Machine-learning estimates, not calculations

formula, functional, remark, work of separation [J m-2]
TiRu(110)/Cu3VS4(110) stack, estimated r2SCAN+rVV10, this method failed a lab check: work of separation, 2.21
La(111) on MoSi2(110) (molybdenum disilicide structure), estimated r2SCAN+rVV10, "this method has passed no lab check, and failed one on pairs that react", 2.71
hexagonal YSi2(10-11)/BaZnF4(110) stack, estimated r2SCAN+rVV10, this method failed a lab check: work of separation, 0.97
P63/mmc V2AlC(10-10) on Pnma Cr3C2(101), estimated r2SCAN+rVV10, -, 4.62
P21/m Pt6Si5(001) on P63/mmc Be(10-10), estimated r2SCAN+rVV10, -, 3.49
hexagonal C(0001)/Zn(0001) stack, estimated r2SCAN+rVV10, -, 0.37
C2/m Sr2Ru3O10(100) on Cmcm ScGe(010), estimated r2SCAN+rVV10, -, 3.1
BaGeF6(11-20)/BaMg2Bi2(0001) stack, estimated r2SCAN+rVV10, -, 0.53